# Neural-network predictions for real and hypothetical materials (not first-principles results)

K3Ag(SeCN)4 in P21/c by ML-r²SCAN => hole density of states mass 6.0 m_e
BaPdMgSb2 in P4/nmm by ML-r2SCAN+rVV10 (remark: probably metallic, and in good metals electrons carry most of the heat) => minimum lattice thermal conductivity 0.502 W/(m K)